Machine-learning estimates, not calculations

4H-carborundum (P63mc, hexagonal), W_i diffusion, +1 charge state by estimated HSE06 => migration barrier 2.63 eV
GeO2 (P42/mnm), B migration by the interstitial mechanism, rutile, charge -1 by estimated r2SCAN => migration barrier 1.8 eV